Neural-network predictions for materials that may not exist (not calculations)

With ML-r²SCAN and r²SCAN+rVV10, we obtain for Mg3TeS2 [Fdd2] a static k value of 7.0.
Calculations on MoCu₂Sb₄ [I4̄2m, no. 121] with ML-r²SCAN and r²SCAN+rVV10 yield a static k value of 26.8.
Calculations on FeCaP₂S₇ [P1̄, no. 2] with ML-r²SCAN+U and HSE06 yield a static k value of 9.9.
Calculations on Al₂BaF₃S [Imm2, no. 44] with ML-DFT (r2SCAN) yield a static k value of 11.0.
With ML-r²SCAN+rVV10, with PBEsol+U's ε∞, we obtain for Zn₃Mn₃As₄S₁₂ [Pc, no. 7] a static k value of 10.8.
Calculations on ordered K₀.₅Rb₀.₅UCuS₄ [P1̄, no. 2] with ML-r²SCANh yield a static k value of 12.6.
Calculations on Ga₄Mg₃Ba₃As₄P₄ [Pnma, no. 62] with ML-r²SCAN and r²SCAN+rVV10 yield a static k value of 17.8.
Calculations on Ag₂Na₄K₃Sb₃Se₁₂ [Cc, no. 9] with ML-r²SCAN+rVV10 yield a static k value of 10.3.